Machine-learning estimates, not calculations

{"compound": "fcc copper", "space_group": "Fm-3m", "system": "vacancy-mediated Cr diffusion on the Cu sublattice", "method": "ML-predicted r²SCAN", "migration barrier [eV]": 0.75}
{"compound": "C", "space_group": "Fd-3m", "system": "Nb on C's site next to S on C's site", "method": "ML-predicted HSE06", "remark": "shallow levels aren't counted", "(+/2+) level's depth below the conduction band minimum [eV]": 3.93}
{"compound": "3C-carborundum", "space_group": "F-43m", "system": "migration of the Ru interstitial, net charge 0", "method": "estimated HSE06", "migration barrier [eV]": 2.22}
{"compound": "disilicon dinitride oxide", "space_group": "Cmc21", "system": "O-site vacancy adjacent to a Si-on-N antisite defect", "method": "ML-predicted HSE06", "remark": "shallow levels aren't counted", "(−/0) level relative to the valence band maximum [eV]": 2.86}